At the ML-r²SCAN level, crystalline W3ZrN4 on amorphous HfO2 with 7 O/nm² between them (remark: a learned potential made the glass; this method failed a lab check) shows an effective work function of 4.81 eV. According to ML-r²SCAN, Co3Mo on amorphous HfSiO4 (remark: a learned potential made the glass; this method failed a lab check) has an effective work function of 4.41 eV. At the ML-r²SCAN level, the a-Al2O3–Tl3Al interface (remark: a learned potential made the glass; this method failed a lab check) shows an effective work function of 3.71 eV. At the ML-r²SCAN level, crystalline Nb3TiN4 on amorphous HfSiO4 (remark: a learned potential made the glass; this method failed a lab check) shows an effective work function of 4.04 eV.